Machine-learning estimates, not calculations

- monoclinic HfO2 (space group P21/c), 1NN complex of N on the O sublattice with substitutional N on the O site: estimated HSE06 (remark: shallow levels aren't counted) ε(+6/+4) referenced to the valence band edge 0.49 eV
- β-Ga2O3 (space group C2/m), Si on the Ga sublattice adjacent to the Ca_Ga substitutional defect: ML-predicted HSE06 (remark: shallow levels aren't counted) transition level above valence band (+1/0) 0.53 eV
- ZnO (space group P63mc), I migration by the interstitial mechanism, wurtzite, charge +3: estimated r2SCAN migration enthalpy 1.05 eV
- CaF2 (space group Fm-3m), La_Ca-Sr_Ca pair: ML-estimated HSE06 binding energy (positive if they attract) (between neutral defects) 0.12 eV
- alpha-Al2O3 (space group R-3c), nearest-neighbour configuration of the Cu_Al substitutional defect and substitutional Zr on the Al site: estimated HSE06 binding energy associated with Cu_Al(-2) + Zr_Al(0) → Cu_Al–Zr_Al(-2) 0.5 eV
- silicon, O interstitial beside a Mn interstitial: ML-estimated HSE06 binding energy associated with Mn_i(+1) + O_i(0) → Mn_i–O_i(+1) 0.83 eV
- monoclinic ZrO2, Na occupying one Zr site adjacent to the Na_i defect: surrogate HSE06 fixed-charge binding energy for Na_Zr(-3) + Na_i(+1) → Na_Zr–Na_i(-2) 1.19 eV
- MgO (space group Fm-3m), Zn at a site normally held by Mg with substitutional Se on the O site as its nearest neighbour: ML-predicted HSE06 binding energy (positive if they attract) (between neutral defects) 0.62 eV
- 2H-WS2, B on the W sublattice with interstitial K as its nearest neighbour: ML-estimated HSE06 binding energy (positive if they attract) (B_W(-3) + K_i(+1) → B_W–K_i(-2)) 1.71 eV
- Hf0.5Zr0.5O2 in hafnia's polar orthorhombic form, with Hf and Zr in alternate (001) planes, nearest-neighbor pair of Se substituting for O and Cd replacing a Zr atom: ML-predicted HSE06 fixed-charge binding energy for Cd_Zr(-2) + Se_O(-2) → Cd_Zr–Se_O(-4) 0.64 eV
- zinc-blende GaP, 1NN complex of a single Br atom replacing P with the As_P substitutional defect: ML-HSE06 stabilization energy of the pair in As_P(0) + Br_P(0) → As_P–Br_P(0) 0.09 eV
- anatase (TiO2), complex of F in place of one O atom and Zn replacing a Ti atom: ML-HSE06 (remark: shallow levels aren't counted) ε(+2/+1) referenced to the valence band edge 0.6 eV
- hexagonal La2O3 (space group P-3m1), complex of P replacing a La atom and a La vacancy: surrogate HSE06 (remark: shallow levels aren't counted) -3/-5 level, VBM-referenced 4.7 eV
- zinc-blende SiGe, complex of a Ga atom occupying a Ge site and a S atom occupying a Ge site, an ordered alloy: ML-estimated HSE06 association energy for Ga_Ge(-1) + S_Ge(0) → Ga_Ge–S_Ge(-1) 0.23 eV
- ZnTe (space group F-43m), Be hopping via vacancies, zinc-blende, on Zn's site, paired with a vacancy of Zn, charge -2: ML-estimated r2SCAN rate-limiting migration barrier 1.49 eV
- 3C-SiC (space group F-43m), Cu on the C site next to a Pd_Si substitution: ML-estimated HSE06 E_B (neutral) 1.99 eV
- wurtzite GaN, Nb substituting for Ga paired with Te replacing a N atom: surrogate HSE06 (remark: shallow levels aren't counted) transition level above valence band (+2/+1) 1.93 eV
- ZnS, W atom at an interstitial site in charge state +6, zinc-blende: surrogate HSE06 diffusion barrier 2.01 eV
- ZnSe, interstitial Hf atom [+1], zinc-blende: ML-r2SCAN diffusion barrier 1.46 eV
- wurtzite AlN, complex of a single Fe atom replacing Al and one C atom in place of a host N atom at nearest-neighbour separation: ML-predicted HSE06 charge-conserving binding energy for C_N(-1) + Fe_Al(-1) → C_N–Fe_Al(-2) -0.71 eV
- bixbyite In2O3, carbon replacing an indium atom paired with rhenium substituting for indium: ML-estimated HSE06 binding energy (positive if they attract) (Fermi level at the host's own trapped hole's level) -0.36 eV
- β-Si3N4, Hf on Si's site next to a vacancy of Si: surrogate HSE06 binding energy (positive if they attract) (Fermi level at the valence band's top) 1.46 eV
- rhombohedral LaAlO3, Ag_Al-Ag_La complex: ML-estimated HSE06 binding energy when E_F lies at the conduction band's bottom -0.27 eV
- CdTe (space group F-43m), interstitially diffusing Zr carrying total charge +2, zinc-blende: ML-HSE06 migration barrier 1.25 eV
- h-BN, 1NN complex of the Lu_B substitutional defect with substitutional C on the N site: surrogate HSE06 binding energy (positive if they attract) (Fermi level at the valence band's top) 1.74 eV
- zinc-blende GaAs (space group F-43m), F_i-N_i complex: ML-predicted HSE06 complex binding energy, F_i(-1) + N_i(0) → F_i–N_i(-1) 0.5 eV
- zinc-blende AlAs, 1NN complex of the N_i defect with an interstitial Be atom: estimated HSE06 (remark: shallow levels aren't counted) +1/-1 thermodynamic level below the CBM 0.37 eV
- bixbyite Sc2O3, In on Sc's site next to Mo on Sc's site: ML-predicted HSE06 binding energy (Fermi level at the conduction band's bottom) -0.18 eV
- 2H-WSe2, one S atom in place of a host Se atom adjacent to Mg on the W sublattice: surrogate HSE06 (remark: shallow levels aren't counted) transition level above valence band (-1/-2) 0.73 eV
- hafnon, HfSiO4, one Y atom in place of a host Hf atom adjacent to In occupying one Si site: ML-predicted HSE06 defect-pair binding energy for In_Si(-1) + Y_Hf(-1) → In_Si–Y_Hf(-2) -0.41 eV
- ZB InP, Be_In substitutional defect and the Ba-on-In substitution side by side: surrogate HSE06 (remark: shallow levels aren't counted) transition level above valence band (-1/-2) 0.77 eV
- diamond-cubic Ge (space group Fd-3m), P_Ge-Te_Ge complex: ML-HSE06 complex binding energy for total charge +1 0.33 eV